Estimated by a model fitted to DFT

At the ML-predicted HSE06 level, the Al_Hf-Te_O complex in hafnon, HfSiO4 (remark: shallow levels aren't counted) shows a thermodynamic +2/+1 level above the valence band of 1.34 eV.
At the ML-estimated HSE06 level, a complex of substitutional copper on the aluminum sublattice and zirconium in place of one lanthanum atom in rhombohedral LaAlO3 (remark: shallow levels aren't counted) shows a transition level above valence band (+2/+1) of 0.27 eV.
According to estimated HSE06, the nearest-neighbour pair of one Te atom in place of a host O atom and one Mo atom in place of a host In atom in bixbyite In2O3 has a defect-pair binding energy for Mo_In(+3) + Te_O(+4) → Mo_In–Te_O(+7) of -2.84 eV.
At the ML-predicted HSE06 level, Ba in place of one Zr atom paired with N in place of one O atom in monoclinic ZrO2 shows a binding energy (positive if they attract) (Ba_Zr(0) + N_O(+2) → Ba_Zr–N_O(+2)) of 2.72 eV.
At the surrogate HSE06 level, a nearest-neighbor pair of a H interstitial and interstitial Be in wurtzite AlN (P63mc) shows an energy gain upon Be_i(+2) + H_i(-1) → Be_i–H_i(+1) of 2.23 eV.
At the ML-estimated HSE06 level, Ga on As's site next to La on Ga's site in zinc-blende GaAs shows a binding energy of the +1 complex of 0.48 eV.
At the estimated HSE06 level, the Li_i defect next to the Mg-on-C substitution in C (Fd-3m) shows a stabilization energy of the pair in Mg_C(0) + Li_i(+1) → Mg_C–Li_i(+1) of 2.72 eV.
At the estimated HSE06 level, a Re_In substitution next to a Sr atom occupying a Ga site in crystalline InGaZnO4, with Ga and Zn ordered in rows shows a Fermi-level-dependent binding energy at the valence band's top of 0.04 eV.